1. BaCaAs2O7 in P-1: ML-r2SCAN+U elastic constant (C11) 100 GPa